orthorhombic MoTaAgS4 (space group No. 63), (001) slab by ML-r2SCAN => surface energy 0.47 J/m²
orthorhombic AuSn4(010)/rhombohedral Y6WO12(10-11) by ML-r2SCAN+rVV10 with HSE06 band edges (remark: this method failed a lab check) => electron barrier 0.61 eV
Al(110)–monolayer α-In2Se3 (octahedral In down) interface by ML-r2SCAN+rVV10 => unrelaxed work of separation 1.70 J/m²
Gd2ZrIr4Pt3 (space group P4/nmm), (001) surface by ML-r2SCAN => work function 3.55 eV
glassy SiInNaOx (Si:In:Na = 80:13:7) by ML-r2SCAN with HSE06's shift (remark: a learned potential made the glass; this method failed a lab check) => predicted Tauc gap 5.09 eV
film of cubic SnTe(100) on zinc-blende BN(110) by ML-r2SCAN+rVV10 (remark: this method failed a lab check) => work of separation 0.37 J/m²
amorphous Ta19Y70Sb11 by ML-r2SCAN+rVV10 (remark: a learned potential made the glass) => Young's modulus 51.8 GPa
film of cubic Cs2TeCl6(100) on orthorhombic Ba2ZnSb2(010) by ML-r2SCAN+rVV10 (remark: this method failed a lab check) => work of separation 0.25 J/m²
melt-quenched amorphous Co–Ti–B (80 at.% Co, 5 at.% Ti and 15 at.% B) by ML-r2SCAN (remark: a learned potential made the glass; the modulus is about 15% above a fully relaxed glass's) => Young's modulus 169 GPa
MgGeSb2 (space group I-42d), Ni on Mg's site by an ML model of the study of a defect (r2SCAN+rVV10, against HSE06's band edges) (remark: further charges may be stable) => defect's formation energy in mid-gap, under the growth that favours it 1.57 eV
film of cubic SrPd2(110) on rhombohedral CaCN2(01-12) by ML-r2SCAN+rVV10 (remark: this method failed a lab check) => work of separation 0.91 J/m²
rhombohedral Sn2CdZrCe2O9 (space group No. 148) by ML-r2SCAN => hole mass 2.42 m_e
rhombohedral KSn2V3O12 (space group No. 167) by ML-r2SCAN => hole mass 3.07 m_e
glassy Ga–Si–Se (16 at.% Ga, 6 at.% Si and 78 at.% Se) by ML-r2SCAN+D3 (remark: a learned potential made the glass) => predicted gap without tail states 1.41 eV
Ba3Nb2O7 (space group Cmmm) by ML-r2SCAN+rVV10, from the Fermi surface => mean plasma frequency 3.32 eV
tetragonal AlMn2CsSe4 (space group No. 82), V_Se^0, Se-rich by ML-r2SCAN => defect formation energy 3.71 eV
triclinic N30H28Sn2 (space group No. 2) by ML-r2SCAN+rVV10 => mean electron mass 6.2 electron masses
monoclinic PdU2MgY2O11 (space group No. 12) by ML-r2SCAN => static permittivity 18.3
V2SbS2 (space group P21/m), neutral S vacancy, S-rich by ML-r2SCAN => defect formation energy 3.16 eV
monoclinic Ta2LiC2 (space group No. 8) by ML-r2SCAN => predicted band gap 0.00 eV
tetragonal ZrF4 (space group No. 88), (211) slab, from the bulk band edges by ML-HSE06 => ionization potential 11.94 eV
trigonal Au3KTe2 (space group No. 164) by ML-r2SCAN => shear modulus 6.6 GPa
HfN(100)–monolayer TiS3 interface by ML-r2SCAN+rVV10 => unrelaxed work of separation 3.55 J/m²
orthorhombic Na2SiSe3 (space group No. 36), V_Na by ML-r2SCAN with HSE06 band edges (remark: further charges may be stable) => transition level above valence band (0/-1) 0.84 eV
F-43m GaAs(110) on I4/mmm Sr2TiO4(001) by ML-r2SCAN+rVV10 (remark: this method failed a lab check) => work of separation 0.64 J/m²
In0.625Ga0.375As/In0.9375Ga0.0625As heterojunction grown on InP0.8125Sb0.1875(001) by ML-HSE06 + spin-orbit coupling (remark: this method failed a lab check) => hole barrier from the first layer into the second 0.01 eV
orthorhombic Ta2O3Br3 (space group No. 38) by ML-HSE06 => energy of formation -2.04 eV per atom
rhombohedral Pd3Ca2O8 (space group No. 166) by ML-r2SCAN, quasi-harmonic to first order => mean linear thermal expansion at 300 K by r2SCAN 5.6 10⁻⁶/K
monoclinic SnF4 (space group No. 12) by ML-r2SCAN+rVV10 => predicted band gap 4.46 eV
glassy Al-La-O-N (cation ratio Al:La = 73:27, N/(N+O) = 0.12) by ML-r2SCAN+rVV10 (remark: a learned potential made the glass) => formation energy -3.13 eV/atom
monoclinic InZr4GeTe2 (space group No. 10) by ML-r2SCAN+rVV10 => energy of formation -0.83 eV per atom
hexagonal MoWS4 (space group No. 187), F_S by ML-r2SCAN+rVV10 with HSE06 band edges (remark: further charges may be stable) => transition level above valence band (+1/0) 0.50 eV